# Output of a DFT surrogate for materials that may not exist (not first-principles results)

the Al0.1875Ga0.8125As0.5625Sb0.4375/ZnS1−xSex (x = 0.75) heterojunction, coherently strained to (001)-oriented InP was studied in ML-HSE06 + SOC (remark: this method failed a lab check), where its valence band offset (Al0.1875Ga0.8125As0.5625Sb0.4375 relative to ZnS0.25Se0.75) equals 1.10 eV.
Within ML-r2SCAN+U+rVV10, the TiTeO5(111) surface (P4/n) is found to have a surface energy per unit area of 1.10 J/m².
Within ML-r2SCAN meta-GGA, GaHS2 (Pna21) is found to have a formation energy of -0.56 eV per atom.
BaO2(001) grown on Li2O(111) was studied in ML-r2SCAN+rVV10 with HSE06 band edges, where its valence band offset (BaO2 relative to Li2O) equals -0.26 eV.
The V_Sr defect in Sr4Al2Si2O11 (C2) was studied in ML-DD-RSH-CAM (remark: further charges may be stable), where its acceptor ionization energy (0/-) equals 1.68 eV.
Within ML-r2SCAN+rVV10, a-SiAlBGeON (20 at.% Si, 7.4 at.% Al, 5.2 at.% B, 4.5 at.% Ge, 52.8 at.% O and 10.1 at.% N) (remark: a learned potential made the glass) is found to have an energy of formation ΔE_f of -2.45 eV per atom.
CsKNaP (P-3m1) (temperature: 300 K) was studied in ML-r2SCAN+rVV10, where its lattice thermal conductivity κ_l in the absence of isotopic disorder equals 0.94 W/(m·K).
SrBiO3 (P21/c) was studied in ML-r2SCAN meta-GGA, where its orientation-averaged linear expansion coefficient α(300 K) equals 11.1 ×10⁻⁶ K⁻¹.